{"compound": "BiDy₂F₃N₂", "space_group": "R3̄m", "method": "ML-r²SCAN+rVV10", "formation energy [eV/atom]": -2.68}
{"compound": "crystalline Ta₃ZrC₄/HfO₂", "method": "ML-r²SCAN", "remark": "a learned potential made the glass; this method failed a lab check", "effective work function [eV]": 3.89}
{"compound": "MgCdGa4Se4S", "space_group": "R3m", "method": "ML-GW (G0W0@r²SCAN)", "predicted band gap [eV]": 2.02}
{"compound": "Rb3Ac2AuS4", "space_group": "P21/c", "system": "(012) surface, from the bulk band edges", "method": "ML-HSE06", "ionization energy [eV]": 3.73}
{"compound": "cubic Ta(100) contact on tetragonal PtS(101)", "method": "ML-r²SCAN+rVV10 with HSE06 band edges", "remark": "this method failed a lab check", "electron barrier [eV]": 0.83}
{"compound": "amorphous Pb34Se36Te30", "method": "ML-r²SCAN+rVV10", "remark": "a learned potential made the glass", "density [g/cm³]": 6.66}
{"compound": "BiPbTl", "space_group": "Imm2", "method": "ML-r²SCAN", "bulk modulus [GPa]": 33.4}
{"compound": "As₄At₂F₇I₄K₃O", "space_group": "P1", "system": "(1̄11)-oriented surface", "method": "ML-r²SCAN", "surface energy [J/m2]": 0.08}
{"compound": "Cl₄I₂PdSr₂", "space_group": "I4/mmm", "system": "(112)-oriented surface", "method": "ML-r²SCAN+rVV10", "ionization energy [eV]": 6.32}
{"compound": "Ba3Sb2", "space_group": "P43212", "method": "ML-r²SCAN", "remark": "without LO-TO splitting", "highest zone-center phonon frequency [cm-1]": 126}
{"compound": "hexagonal NbB₂(112̄0)/cubic TaRuSb(110) stack", "method": "ML-r²SCAN+rVV10", "remark": "this method failed a lab check", "work of separation [J/m²]": 3.40}
{"compound": "AsCsH₂O₂", "space_group": "P4̄2m", "method": "ML-r²SCAN", "mean electron effective mass [m_e]": 0.95}